Estimated by a model fitted to DFT

According to ML-predicted HSE06, a vacancy–B defect pair (V$_\text{Hf}$–B$_\text{Hf}$) in polar orthorhombic hafnium dioxide (Pca2$_{1}$) has a binding energy (positive if they attract) (between neutral defects) of 1.37 eV.

At the ML-HSE06 level, a Zn–Al defect pair (Zn$_\text{Si}$–Al$_\text{Si}$) in elemental silicon shows a binding energy (positive if they attract) (Al_Si(-1) + Zn_Si(+1) → Al_Si–Zn_Si(0)) of 1.16 eV.

At the ML-HSE06 level, a Be–B defect pair (Be$_\text{C}$–B$_\text{C}$) in zinc blende carborundum shows a binding energy (positive if they attract) (B_C(-1) + Be_C(0) → B_C–Be_C(-1)) of 0.78 eV.

At the surrogate HSE06 level, a Zr–Zn defect pair (Zr$_\text{Al}$–Zn$_\text{Al}$) in aluminium nitride shows a binding energy (positive if they attract) (between neutral defects) of 4.36 eV.